{"formula": "Li3BaP2", "sg": "No. 12", "case": "H_i", "xc": "an ML model of the study of a defect (r2SCAN, against HSE06's band edges, with one trapped carrier's self-interaction removed)", "remark": "further charges may be stable", "formation energy of the defect with the Fermi level at mid-gap, under growth conditions that favour it [eV]": 0.86}
{"formula": "TlIn3P4", "sg": "No. 215", "case": "v_P, in the growth that favours it most", "xc": "ML-r2SCAN+rVV10 with HSE06 band edges", "remark": "further charges may be stable", "formation energy with the Fermi level at midgap [eV]": 1.90}
{"formula": "Mg3H2O2", "sg": "No. 166", "case": "Mg_H, in the growth that favours it most", "xc": "ML-r2SCAN+rVV10 with HSE06 band edges", "remark": "further charges may be stable", "formation energy with the Fermi level at midgap [eV]": 2.30}
{"formula": "In2SiS", "sg": "No. 10", "case": "Na_i", "xc": "an ML model of the study of a defect (r2SCAN+rVV10, against HSE06's band edges)", "remark": "further charges may be stable", "formation energy of the defect with the Fermi level at mid-gap, under growth conditions that favour it [eV]": 0.58}
{"formula": "Dy2OS2", "sg": "No. 14", "case": "H_i, in the growth that favours it most", "xc": "ML-r2SCAN with HSE06 band edges", "remark": "further charges may be stable", "formation energy with the Fermi level at midgap [eV]": 1.62}
{"formula": "MgBe2S3", "sg": "No. 9", "case": "Ga_Be", "xc": "an ML model of the study of a defect (r2SCAN, against HSE06's band edges)", "remark": "further charges may be stable", "formation energy of the defect with the Fermi level at mid-gap, under growth conditions that favour it [eV]": 0.00}
{"formula": "Ba4CdTi2N6", "sg": "No. 70", "case": "v_Cd, in the growth that favours it most", "xc": "ML-r2SCAN with HSE06 band edges", "remark": "further charges may be stable", "formation energy with the Fermi level at midgap [eV]": 2.36}
{"formula": "mercury(II) sulfide (HgS)", "sg": "No. 154", "case": "O_S", "xc": "an ML model of the study of a defect (r2SCAN+rVV10, against HSE06's band edges)", "remark": "further charges may be stable", "formation energy of the defect with the Fermi level at mid-gap, under growth conditions that favour it [eV]": 0.85}
{"formula": "Al2Ag2TeS3", "sg": "I-42d", "case": "Al on S's site, in the growth that favours it most", "xc": "ML-r2SCAN with HSE06 band edges", "remark": "further charges may be stable", "formation energy with the Fermi level at midgap [eV]": 4.04}
{"formula": "Cs2Ni(CN)4", "sg": "No. 12", "case": "Co_Ni, in the growth that favours it most", "xc": "ML-r2SCAN with HSE06 band edges", "remark": "further charges may be stable", "formation energy with the Fermi level at midgap [eV]": 1.07}
{"formula": "InGa3N4", "sg": "No. 8", "case": "vanadium dopant on a gallium site", "xc": "an ML model of the study of a defect (r2SCAN, against HSE06's band edges)", "remark": "further charges may be stable", "formation energy of the defect with the Fermi level at mid-gap, under growth conditions that favour it [eV]": 0.13}
{"formula": "ZnO", "sg": "P63mc", "case": "C on O's site", "xc": "an ML model of the study of a defect (r2SCAN, against HSE06's band edges)", "remark": "further charges may be stable", "formation energy of the defect with the Fermi level at mid-gap, under growth conditions that favour it [eV]": 4.15}
{"formula": "CsAg3SeS", "sg": "No. 156", "case": "Ba_Cs, in the growth that favours it most", "xc": "ML-r2SCAN with HSE06 band edges", "remark": "further charges may be stable", "formation energy with the Fermi level at midgap [eV]": 1.04}
{"formula": "Ga3AlP4", "sg": "P-43m", "case": "Cd on Ga's site", "xc": "an ML model of the study of a defect (r2SCAN, against HSE06's band edges)", "remark": "further charges may be stable", "formation energy of the defect with the Fermi level at mid-gap, under growth conditions that favour it [eV]": 0.42}
{"formula": "CuCdSnGeSiAs5", "sg": "No. 1", "case": "N_i", "xc": "an ML model of the study of a defect (r2SCAN, against HSE06's band edges)", "remark": "further charges may be stable", "formation energy of the defect with the Fermi level at mid-gap, under growth conditions that favour it [eV]": 3.67}
{"formula": "Ba2AlPaO6", "sg": "No. 225", "case": "N_O", "xc": "an ML model of the study of a defect (r2SCAN, against HSE06's band edges)", "remark": "further charges may be stable", "formation energy of the defect with the Fermi level at mid-gap, under growth conditions that favour it [eV]": 1.72}
{"formula": "TbCu3Te3", "sg": "No. 148", "case": "v_Te, in the growth that favours it most", "xc": "ML-r2SCAN+rVV10 with HSE06 band edges", "remark": "further charges may be stable", "formation energy with the Fermi level at midgap [eV]": 2.76}
{"formula": "Zn5Se4S", "sg": "R3m", "case": "N on S's site, in the growth that favours it most", "xc": "ML-r2SCAN with HSE06 band edges", "remark": "further charges may be stable", "formation energy with the Fermi level at midgap [eV]": 1.56}
{"formula": "strontium tellurate (SrTeO4)", "sg": "No. 60", "case": "Cl_O, in the growth that favours it most", "xc": "ML-r2SCAN with HSE06 band edges", "remark": "further charges may be stable", "formation energy with the Fermi level at midgap [eV]": 1.21}
{"formula": "Ba3Te3IrO11", "sg": "No. 2", "case": "Te_Ba, in the growth that favours it most", "xc": "ML-r2SCAN with HSE06 band edges", "remark": "further charges may be stable", "formation energy with the Fermi level at midgap [eV]": 1.58}
{"formula": "BaSrO2", "sg": "Cmcm", "case": "Sr on Ba's site, in the growth that favours it most", "xc": "ML-r2SCAN with HSE06 band edges", "remark": "further charges may be stable", "formation energy with the Fermi level at midgap [eV]": 0.02}
{"formula": "GaP3N6", "sg": "Pna21", "case": "Sb on Ga's site, in the growth that favours it most", "xc": "ML-r2SCAN with HSE06 band edges", "remark": "further charges may be stable", "formation energy with the Fermi level at midgap [eV]": 2.26}
{"formula": "KNaMg2US6", "sg": "No. 12", "case": "Li_Mg, in the growth that favours it most", "xc": "ML-r2SCAN+rVV10 with HSE06 band edges", "remark": "further charges may be stable", "formation energy with the Fermi level at midgap [eV]": 0.56}